Machine-learning estimates, not calculations

Si [Fd-3m], vanadium migration by the interstitial mechanism, diamond-cubic, charge +1 | ML-predicted r²SCAN | migration barrier 1.16 eV
4H-silicon carbide [P6_3mc], lanthanum interstitial migration, 1+ charge state | estimated r²SCAN | migration barrier 2.35 eV